Machine-learning estimates, not calculations

[ML-HSE06] β-gallia [C2/m], Au diffusing interstitially, +3 charge state: migration barrier = 1.14 eV
[surrogate HSE06] 3C-carborundum [F-43m], N–vacancy pair moving on the C sublattice, neutral: migration barrier = 3.84 eV
[estimated HSE06] tetragonal strontium titanium oxide [I4/mcm], Y_{Ti}–Sc_{Ti} pair: binding energy Eb (Sc_{Ti}⁻¹ + Y_{Ti}⁻¹ -> (Sc_{Ti}-Y_{Ti})⁻², positive = bound) = -0.25 eV
[ML-predicted HSE06] ferroelectric orthorhombic hafnium dioxide, Zr_{Hf}–P_{O} pair: binding energy Eb (P_{O}⁻¹ + Zr_{Hf}⁰ -> (P_{O}-Zr_{Hf})⁻¹, positive = bound) = 0.05 eV
[ML-HSE06] HfZrO4 [Pc], Fe on Hf's site next to interstitial Cu, an ordered alloy: binding energy Eb (EF at midgap, positive = bound) = 0.73 eV
[surrogate HSE06] low quartz (silicon dioxide), Na_{Si}–Ga_{Si} pair (remark: shallow levels aren't counted): transition level ε(−3/−4) measured from the VBM = 5.15 eV
[ML-estimated HSE06] β-Si3N4 [P63/m], Ge on Si's site next to Sc on Si's site: binding energy Eb (Ge_{Si}⁻² + Sc_{Si}⁻¹ -> (Ge_{Si}-Sc_{Si})⁻³, positive = bound) = -0.68 eV
[estimated HSE06] AlAs (aluminium arsenide), Zn_{Al}–W_{Al} pair (remark: shallow levels aren't counted): transition level ε(+2/+1) measured from the VBM = 0.59 eV
[surrogate HSE06] AlN (aluminium nitride), Sc_{Al}–Ca_{Al} pair: binding energy Eb (Ca_{Al}⁰ + Sc_{Al}⁰ -> (Ca_{Al}-Sc_{Al})⁰, positive = bound) = 0.01 eV
[ML-HSE06] InGaZnO4 (indium gallium zinc oxide) [P2/m], W_{Zn}–La_{Zn} pair, an ordered alloy: binding energy Eb (La_{Zn}⁺¹ + W_{Zn}⁺⁴ -> (La_{Zn}-W_{Zn})⁺⁵, positive = bound) = -1.07 eV
[surrogate HSE06] ZnO (zinc(II) oxide), Si_{O}–C_{O} pair: binding energy Eb (neutral defects, positive = bound) = 1.42 eV
[ML-predicted HSE06] rutile stannic oxide, Sb_{Sn}–As_{Sn} pair: binding energy Eb (neutral defects, positive = bound) = 0.59 eV